Estimates for ideal, clean interfaces

ML-estimated r²SCAN+rVV10 run on P6/mmm YbSi2(10-11) on Cmcm KCuO2(110) (remark: this method failed a lab check: work of separation) finished: interfacial work of separation = 0.9 J m-2
ML-estimated r²SCAN+rVV10 run on CaF2(111) with a Nd2O3(01-11) overlayer finished: interfacial work of separation = 1 J m-2
ML-estimated r²SCAN+rVV10 run on RbLaO2(0001) with a TaSb2(10-1) overlayer (remark: this method failed a lab check: work of separation) finished: interfacial work of separation = 0.4 J m-2
ML-estimated r²SCAN+rVV10 run on La4Ti3O12(01-12) with a ZrIr3(111) overlayer (remark: this method failed a lab check: work of separation) finished: interfacial work of separation = 1.9 J m-2
ML-estimated r²SCAN+rVV10 run on Pt3Si(10-1) with a PrCd(110) overlayer finished: interfacial work of separation = 3.4 J m-2
ML-estimated r²SCAN+rVV10 run on I4/mmm Pa(110) on R-3m Ba3V2O8(0001) (remark: this method failed a lab check: work of separation) finished: interfacial work of separation = 1.7 J m-2
ML-estimated r²SCAN+rVV10 run on I4/mmm MoSi2(101) on P63/mmc Tc(0001) finished: interfacial work of separation = 4.4 J m-2
ML-estimated r²SCAN+rVV10 run on Pt2Si(112) with a Co2AlSi2(11-20) overlayer finished: interfacial work of separation = 3.1 J m-2
ML-estimated r²SCAN+rVV10 run on Fd-3m Si(110) on P42/mnm MgF2(100) finished: interfacial work of separation = 0.5 J m-2
ML-estimated r²SCAN+rVV10 run on Au(111)/CdF2(111) (remark: this method failed a lab check: a work of adhesion's change between two substrates) finished: interfacial work of separation = 0.6 J m-2
ML-estimated r²SCAN+rVV10 run on Fd-3m HfMo2(111) on C2/m CuNbO3(110) (remark: this method failed a lab check: work of separation) finished: interfacial work of separation = 3.1 J m-2
ML-estimated r²SCAN+rVV10 run on NiAl(110)/B-terminated NbB2(0001) (remark: this method has passed no lab check, and failed one on pairs that react) finished: interfacial work of separation = 3.3 J m-2
ML-estimated r²SCAN+rVV10 run on I4/mcm KInTe2(110) on P42/mnm MgH2(101) finished: interfacial work of separation = 0.5 J m-2
ML-estimated r²SCAN+rVV10 run on InP(111)B with a Fe(110) overlayer (remark: this method failed a lab check: work of separation) finished: interfacial work of separation = 2.9 J m-2
ML-estimated r²SCAN+rVV10 run on Ce(111)/ZnF2(110) (remark: this method failed a lab check: a work of adhesion's change between two substrates) finished: interfacial work of separation = 1.6 J m-2
ML-estimated r²SCAN+rVV10 run on β-Co(110) with a Fe(111) overlayer finished: interfacial work of separation = 5.3 J m-2
ML-estimated r²SCAN+rVV10 run on AgScSe2(10-12) with a Pa(101) overlayer (remark: this method failed a lab check: work of separation) finished: interfacial work of separation = 2.2 J m-2
ML-estimated r²SCAN+rVV10 run on Pd3Sn(111) with a TiTe2(0001) overlayer finished: interfacial work of separation = 1.1 J m-2
ML-estimated r²SCAN+rVV10 run on Ni3P(110) with a CoSi(100) overlayer finished: interfacial work of separation = 3.2 J m-2
ML-estimated r²SCAN+rVV10 run on Pm-3m KMgH3(100) on I-4 Cu2ZnGeTe4(001) finished: interfacial work of separation = 0.6 J m-2
ML-estimated r²SCAN+rVV10 run on NaHoS2(0001) with a Li3As(0001) overlayer finished: interfacial work of separation = 0.8 J m-2
ML-estimated r²SCAN+rVV10 run on R-3m AgInO2(01-12) on P63/mmc InGaO3(10-12) finished: interfacial work of separation = 1.8 J m-2
ML-estimated r²SCAN+rVV10 run on Fm-3m ZrN(100) on Fm-3m PbSe(100) (remark: this method failed a lab check: work of separation) finished: interfacial work of separation = 1 J m-2
ML-estimated r²SCAN+rVV10 run on RbGeI3(110) with a TiAl3(001) overlayer (remark: this method failed a lab check: work of separation) finished: interfacial work of separation = 1.2 J m-2